Rough figures, taken from calculations and perturbed at random

approximate HSE06 predicts that a complex of the O vacancy and the V_Sn defect at nearest-neighbour separation in tetragonal rutile SnO2 (remark: v_O–v_Sn can rearrange into a lower defect; v_Sn(0) can rearrange into a lower defect; the host may rearrange around v_Sn(0); v_Sn can rearrange into a lower defect) has a neutral complex dissociation energy of 4.03 eV. approximate HSE06 predicts that the nearest-neighbour pair of Zr on the Y sublattice and the Si_Y substitutional defect in cubic Y2O3 (Ia-3) has a neutral binding energy of 1.46 eV.